Properties predicted by machine learning for known or invented materials (not calculations)

formula	symmetry	theory	result
ThCoC2	Amm2	ML-r2SCAN	single-crystal elastic constant C44 110.4 GPa
ZrZn₂Ge₂	Cmcm, no. 63	ML-r2SCAN	hyperbolic window width 0.000 eV